crystal & method & remark & work of separation [J/m²] \\
\hline
orthorhombic SiS₂(010) covered by orthorhombic ZrPtGe(001) & ML-r2SCAN+rVV10 & this method failed a lab check & 0.68 \\
monoclinic CoGe(001) covered by cubic NdSe(100) & ML-r2SCAN+rVV10 & this method failed a lab check & 2.25 \\